(100)-oriented Ba2LaAlS5 surface (space group Cmc21, orthorhombic), from the bulk band edges
functional: ML-HSE06
electron affinity: 2.51 eV

SnSe (space group P42/mbc)
functional: ML-r²SCAN
electron mass (in the ab plane): 0.235 m_e